Surrogate-model predictions

Sm (0001)/Nd (0001) stack | ML-r2SCAN+rVV10 | separation work 1.9 J/m2
Sr (10-10)/ScSb (100) stack | ML-r2SCAN+rVV10 | separation work 1.2 J/m2
Cu (111)/ZnCl2 (010) stack | ML-r2SCAN+rVV10 (remark: this method failed a lab check: work of separation) | separation work 0.7 J/m2
Ra (100)/MnIr (110) stack | ML-r2SCAN+rVV10 | separation work 1.9 J/m2
P21/m PbTi3O7(101) on F-43m BAs(111)A | ML-r2SCAN+rVV10 | separation work 1.1 J/m2
Rb2PbCl6 (111)/AlNbO4 (001) stack | ML-r2SCAN+rVV10 | separation work 0.3 J/m2
R-3m Ti5Al2C3(0001) on I4/mmm TiGa3(001) | ML-r2SCAN+rVV10 | separation work 4.2 J/m2
cubic CdSe (110)/Sr2GeSe4 (100) stack | ML-r2SCAN+rVV10 | separation work 0.6 J/m2
rhombohedral Al2O3 (01-12)/cubic ZrO2 (110) stack | ML-r2SCAN+rVV10 | separation work 2 J/m2
Ir3Si (110)/Cu3TaS4 (100) stack | ML-r2SCAN+rVV10 (remark: this method failed a lab check: work of separation) | separation work 2.1 J/m2
Nb2C (100)/TeO2 (100) stack | ML-r2SCAN+rVV10 (remark: this method failed a lab check: work of separation) | separation work 4 J/m2
NbO (100)/Ti5Al2C3 (0001) stack | ML-r2SCAN+rVV10 | separation work 3.6 J/m2
Ni3Si (110)/LaMg2 (110) stack | ML-r2SCAN+rVV10 | separation work 3.6 J/m2
NiF2 (101)/ZnTe (110) stack | ML-r2SCAN+rVV10 | separation work 0.3 J/m2
HfIr3 (111)/NdBO3 (011) stack | ML-r2SCAN+rVV10 (remark: this method failed a lab check: work of separation) | separation work 1.5 J/m2
Nb2C (100)/SrZn2As2 (10-11) stack | ML-r2SCAN+rVV10 (remark: this method failed a lab check: work of separation) | separation work 1.8 J/m2
PrHg (110)/Tc (10-10) stack | ML-r2SCAN+rVV10 | separation work 3.1 J/m2
ZrN (100)/TbTe (100) stack | ML-r2SCAN+rVV10 | separation work 1 J/m2
CaI2 (0001)/GdTaO4 (010) stack | ML-r2SCAN+rVV10 | separation work 0.2 J/m2
TiSi2 (010) (Fddd)/Co2MnSn (111) stack | ML-r2SCAN+rVV10 | separation work 4.2 J/m2
V2AlC (10-10)/TaBO4 (110) stack | ML-r2SCAN+rVV10 (remark: this method failed a lab check: work of separation) | separation work 1.6 J/m2
LaCuO3 (11-20)/Cu3TaSe4 (110) stack | ML-r2SCAN+rVV10 (remark: this method failed a lab check: work of separation) | separation work 0.9 J/m2
Im-3m W(110) on P-3m1 Zr5Te6(11-20) | ML-r2SCAN+rVV10 | separation work 3 J/m2
RuAl (110)/YFeO3 (100) stack | ML-r2SCAN+rVV10 (remark: this method failed a lab check: work of separation) | separation work 2.3 J/m2
Fd-3m ZrW2(100) on Fm-3m InTe(111) | ML-r2SCAN+rVV10 | separation work 3.1 J/m2
Nb3Au (100)/FeSn (20-21) stack | ML-r2SCAN+rVV10 | separation work 3.2 J/m2
Pd4S (110)/Ti2O (01-11) stack | ML-r2SCAN+rVV10 | separation work 3.8 J/m2
Hf (0001) in contact with WSi2 (110) | ML-r2SCAN+rVV10 (remark: this method has passed no lab check, and failed one on pairs that react) | ideal work of separation (W_sep) 4.5 J/m2
Mg2Si (111)/Bi2O2Se (101) stack | ML-r2SCAN+rVV10 | separation work 1.2 J/m2
VB2 (10-11)/Ru2B3 (10-12) stack | ML-r2SCAN+rVV10 | separation work 3.6 J/m2
LaSn3 (110)/ZnAl2S4 (110) stack | ML-r2SCAN+rVV10 (remark: this method failed a lab check: work of separation) | separation work 1 J/m2
P63/mmc Er(10-10) on P63/mmc Tl(10-10) | ML-r2SCAN+rVV10 | separation work 2.1 J/m2